Properties predicted by machine learning.

When migration of the lead vacancy in ordered PbZr₀.₇₅Ti₀.₂₅O₃ (I4mm) (ion charge: 2, path: the easiest) is calculated with ML-HSE06 on a learned potential's paths, the migration energy barrier is 2.92 eV.
When migration of the dysprosium vacancy in DyBO₃ (P-1) (ion charge: 1, path: the easiest) is calculated with ML-r2SCAN on a learned potential's paths, the migration energy barrier is 2.89 eV.
We ran ML-r2SCAN on a learned potential's paths on migration of the copper vacancy in CuCrS₂ (I-42d) (ion charge: 1, path: the easiest) and found that its migration energy barrier is 0.61 eV.
When nickel diffusing interstitially in ZrNi₃ (P6₃/mmc) (path: the easiest) is calculated with ML-r2SCAN on a learned potential's paths, the migration energy barrier is 0.40 eV.
We ran ML-r2SCAN on a learned potential's paths on migration of the cadmium vacancy in ordered Hg₀.₂Cd₀.₈Te (Fdd2) (ion charge: 1, path: the easiest) and found that its migration energy barrier is 0.99 eV.
We ran ML-HSE06 on a learned potential's paths on B migration by the vacancy mechanism in SrMgB2O5 (P1) (charge: 2, path: the easiest) and found that its migration energy barrier is 1.31 eV.
When migration of the copper vacancy in LaScCuO₄ (P-1) (ion charge: 2, path: the easiest) is calculated with ML-r2SCAN on a learned potential's paths, the migration energy barrier is 1.45 eV.
We ran ML-HSE06 on a learned potential's paths on Na migration by the vacancy mechanism in NaHgSI (Pmma) (charge: 1, path: the easiest) and found that its migration energy barrier is 0.30 eV.
We ran ML-r2SCAN on a learned potential's paths on cobalt diffusing interstitially in CoSiN₂ (Pna2₁) (ion charge: 2, path: the easiest) and found that its migration energy barrier is 0.74 eV.
When tellurium diffusing interstitially in Zr₉Te₃C₅ (P4/mnc) (path: the easiest) is calculated with ML-r2SCAN on a learned potential's paths, the migration energy barrier is 1.30 eV.
When O migration by the vacancy mechanism in GeSn7O16 (Immm) (charge: -2, path: the easiest) is calculated with ML-HSE06 on a learned potential's paths, the migration energy barrier is 1.31 eV.
When Mo migration by the vacancy mechanism in SnMoO4F2 (P-1) (charge: 2, path: the easiest) is calculated with ML-r2SCAN+rVV10 on a learned potential's paths, the migration energy barrier is 2.44 eV.
We ran ML-r2SCAN on a learned potential's paths on P migration by the interstitial mechanism in Pd16P7 (I-43m) (path: the easiest) and found that its migration energy barrier is 0.69 eV.
When fluorine diffusing interstitially in Rb₂Bi₂(SO₃)₃F₂ (Cm) (ion charge: -1, path: the easiest) is calculated with ML-r2SCAN on a learned potential's paths, the migration energy barrier is 0.26 eV.
We ran ML-r2SCAN on a learned potential's paths on carbon diffusing interstitially in Re₁₄NiC₈ (P2₁/m) (path: the easiest) and found that its migration energy barrier is 1.65 eV.
When migration of the aluminum vacancy in HfAl₂ (P6/mmm) (path: the easiest) is calculated with ML-r2SCAN on a learned potential's paths, the migration energy barrier is 0.57 eV.
We ran ML-HSE06 on a learned potential's paths on Mn migration by the vacancy mechanism in Mn2(SeO3)Br2 (Pccn) (charge: 2, path: the easiest) and found that its migration energy barrier is 0.89 eV.
When sulfur diffusing interstitially in CdAlSbS (R3m) (path: the easiest) is calculated with ML-HSE06 on a learned potential's paths, the migration energy barrier is 0.63 eV.
We ran ML-HSE06 on a learned potential's paths on migration of the oxygen vacancy in Pb₂TiO₆ (I-43m) (ion charge: -2, path: the easiest) and found that its migration energy barrier is 0.57 eV.
When migration of the oxygen vacancy in NaY(SO₄)₂ (P2₁/m) (ion charge: 1, path: the easiest) is calculated with ML-HSE06 on a learned potential's paths, the migration energy barrier is 0.58 eV.
When Li migration by the vacancy mechanism in LiMnScF6 (P321) (charge: 1, path: the easiest) is calculated with ML-r2SCAN+U on a learned potential's paths, the migration energy barrier is 0.72 eV.
When magnesium diffusing interstitially in Mg₃In₂ (P4₁32) (path: the easiest) is calculated with ML-r2SCAN on a learned potential's paths, the migration energy barrier is 0.11 eV.
When migration of the molybdenum vacancy in KBaGdMo₃O₁₂ (Cc) (ion charge: 3, path: the easiest) is calculated with ML-r2SCAN on a learned potential's paths, the migration energy barrier is 2.01 eV.
When hydrogen diffusing interstitially in C₃H₅N₃O₈ (P-1) (ion charge: 2, path: the easiest) is calculated with ML-r2SCAN+U on a learned potential's paths, the migration energy barrier is 0.56 eV.
We ran ML-r2SCAN on a learned potential's paths on migration of the strontium vacancy in Sr₄RuO₆ (R-3c) (ion charge: 2, path: the easiest) and found that its migration energy barrier is 1.27 eV.
We ran ML-r2SCAN on a learned potential's paths on Al migration by the interstitial mechanism in InAlN2 (P3m1) (charge: 3, path: the easiest) and found that its migration energy barrier is 1.45 eV.
We ran ML-r2SCAN+rVV10 on a learned potential's paths on sulfur diffusing interstitially in Ti₂CdSeS (Cmmm) (path: the easiest) and found that its migration energy barrier is 0.96 eV.
We ran ML-r2SCAN+U on a learned potential's paths on migration of the nickel vacancy in NiWO₄ (P2/c) (ion charge: 2, path: the easiest) and found that its migration energy barrier is 1.94 eV.
When magnesium diffusing interstitially in Mg₃SnO (Pm-3m) (ion charge: 2, path: the easiest) is calculated with ML-r2SCAN on a learned potential's paths, the migration energy barrier is 0.20 eV.
We ran ML-r2SCAN on a learned potential's paths on migration of the oxygen vacancy in Al₂SiO (I-42d) (path: the easiest) and found that its migration energy barrier is 1.70 eV.
We ran ML-r2SCAN on a learned potential's paths on Sr migration by the vacancy mechanism in Sr6PtO8 (Fm-3m) (charge: 2, path: the easiest) and found that its migration energy barrier is 1.00 eV.
When migration of the selenium vacancy in WSe₂ (P-3m1) (path: the easiest) is calculated with ML-r2SCAN+rVV10 on a learned potential's paths, the migration energy barrier is 1.50 eV.